the Zr$_2$Si/InGaAs$_2$ (001) interface was studied in ML-r2SCAN with HSE06 band edges (remark: this method failed a lab check), where its Φ$_{Bn}$ equals -0.1 eV.

Within an ML model of a dielectric-dependent hybrid with spin–orbit coupling, the junction between PbTi$_{0.5}$Sn$_{0.5}$O$_3$ and SrZrO$_3$, coherently strained to (001)-oriented SrZr$_{0.25}$Hf$_{0.75}$O$_3$ (remark: this method failed a lab check) is found to have a CBM of SrZrO$_3$ relative to PbSn$_{0.5}$Ti$_{0.5}$O$_3$ of 1.7 eV.

An oxygen self-interstitial in As$_2$CdO$_6$ in P-31m, #162 was studied in ML-DD-RSH-CAM (remark: further charges may be stable), where its (0/+) donor level above the valence band equals 2.7 eV.

Within ML-r2SCAN+rVV10, Si$_{0.82}$Al$_{0.18}$O$_x$N$_y$ glass (N/(N+O) = 0.51) (remark: a learned potential made the glass) is found to have a formation energy E$_f$ of -1.9 eV/atom.

InMn$_2$O$_{12}$SiY$_3$ in R3, #146 was studied in ML-r2SCAN+U, with HSE06's ε∞, where its ε(0) equals 21.

Within ML-HSE06, pyrochlore Ca$_2$O$_7$Ta$_2$ (remark: without LO-TO splitting) is found to have a highest Γ-point phonon frequency of 927 cm⁻¹.

A neutral oxygen vacancy in BaLi$_2$Mo$_3$O$_{16}$Sc$_2$ in P2, #3 (O-rich) was studied in ML-r²SCAN, where its defect formation enthalpy ΔH$_f$ equals -0.2 eV.

Within ML-r²SCAN, BaPt$_2$Y$_3$ in P4mm, #99 is found to have an ω$_p$ of 3.0 eV.